Machine-learning estimates, not calculations

compound  symmetry  case  functional  remark  result
InGaZnO4  P2/m  S migration by the interstitial mechanism, ordered crystalline, charge -2  ML-predicted r²SCAN  -  migration barrier 1.23 eV
ZrO2  #137  migration of the B interstitial, tetragonal, singly positive  surrogate HSE  -  migration barrier 1.5 eV
4H-SiC  -  Al_Si-In_C  ML-estimated HSE  -  complex binding energy (> 0 is attractive) for (Al_Si-In_C)^{+} from Al_Si^{-} + In_C^{2+} 1.52 eV
HfSiO4  I41/amd  Be on Si's site next to C on O's site  ML-predicted HSE  shallow levels aren't counted  transition level ε(5+/4+) measured from the VBM 0.86 eV